Machine-learning estimates, not calculations

[ML-HSE06] ordered Hf₀.₅Zr₀.₅O₂ in Pc, #7, N_O–Y_Hf pair, ordered alloy (remark: shallow levels aren't counted): transition level ε(2−/0) measured from the VBM = 2.17 eV
[surrogate HSE06] zincblende gallium(III) antimonide in F4̄3m, #216, B_Ga–Cuᵢ pair: Eb for neutral defects (positive if bound) = 0.05 eV